Surrogate-model predictions

* film of cubic FeRh(100) on tetragonal SnO₂(110): ML-predicted r2SCAN+rVV10 (remark: this method failed a lab check: work of separation) interfacial work of separation 2.76 J/m²
* CuZn(110)/VN(001): ML-predicted r2SCAN+rVV10 (remark: this method has passed no lab check, and failed one on pairs that react) interfacial work of separation 1.55 J/m²
* film of cubic K₂PdCl₆(111) on monoclinic PbTi₃O₇(001): ML-predicted r2SCAN+rVV10 interfacial work of separation 0.4 J/m²
* film of trigonal TiTe₂(0001) on tetragonal ZrO₂(101): ML-predicted r2SCAN+rVV10 (remark: this method failed a lab check: work of separation) interfacial work of separation 0.45 J/m²